# Estimates from a network trained on simulations for known or invented materials (not first-principles results)

## cubic SrO(100) grown on cubic C(110)
ML-r²SCAN+rVV10 with HSE06 band edges results
valence offset (film less substrate): 0.85 eV

## P43212 Cu2S(100) on Fddd Ag2SeO4(011)
ML-r²SCAN+rVV10 with HSE06 band edges results
valence offset (film less substrate): 1.08 eV

## hexagonal AlN(11-20) grown on orthorhombic Li$_2$PdO$_2$(001)
ML-r²SCAN+rVV10 with HSE06 band edges results
valence offset (film less substrate): 0.69 eV

## cubic Cs$_2$SnCl$_6$(110) grown on SiC(110) (F-43m)
ML-r²SCAN+rVV10 with HSE06 band edges results
valence offset (film less substrate): -2.15 eV

## trigonal Nd$_2$O$_2$Se(0001) grown on tetragonal ZrO$_2$(001)
ML-r²SCAN+rVV10 with HSE06 band edges results
remark: 4f levels left out
valence offset (film less substrate): 2.64 eV

## I4mm BaSrTi2O6(100) [perovskite (110)] on P63/mmc MoTe2(0001), fit 2
ML-r²SCAN+rVV10 with HSE06 band edges results
valence offset (film less substrate): -1.98 eV

## rhombohedral Bi$_2$Te$_3$(0001) grown on tetragonal HfO$_2$(101)
ML-r²SCAN+rVV10 with HSE06 band edges results
valence offset (film less substrate): 2.74 eV

## P-4m2 Si3Ge(112) [diamond structure (110)] on Pm-3m SrTiO3(100)
ML-r²SCAN+rVV10 with HSE06 band edges results
valence offset (film less substrate): 2.81 eV

## cubic Cu$_3$NbS$_4$(110) grown on cubic AlAs(110)
ML-r²SCAN+rVV10 with HSE06 band edges results
valence offset (film less substrate): -0.52 eV

## Fm-3m LiBr(110) on F-43m DyNiSb(110)
ML-r²SCAN+rVV10 with HSE06 band edges results
remark: 4f levels left out
valence offset (film less substrate): -4.12 eV

## Pnna BiTaO4(010) on Cmc21 Ge2ON2(110)
ML-r²SCAN+rVV10 with HSE06 band edges results
valence offset (film less substrate): -0.14 eV

## I41/a ZrGeO4(001) on F-43m LuNiSb(100)
ML-r²SCAN+rVV10 with HSE06 band edges results
valence offset (film less substrate): -4.75 eV

## rhombohedral Bi$_2$Te$_3$(0001) grown on cubic ScPdSb(110)
ML-r²SCAN+rVV10 with HSE06 band edges results
valence offset (film less substrate): -1.14 eV

## cubic PtP$_2$(110) grown on rhombohedral Ba$_3$Nb$_2$O$_8$(0001)
ML-r²SCAN+rVV10 with HSE06 band edges results
valence offset (film less substrate): 2.13 eV

## orthorhombic BaNb$_2$O$_6$(010) grown on cubic Ar(110)
ML-r²SCAN+rVV10 with HSE06 band edges results
valence offset (film less substrate): 3.44 eV

## SrPtS$_2$(010) (Cmcm) grown on rhombohedral AlF$_3$(01-12), lattice match 2
ML-r²SCAN+rVV10 with HSE06 band edges results
valence offset (film less substrate): 7.04 eV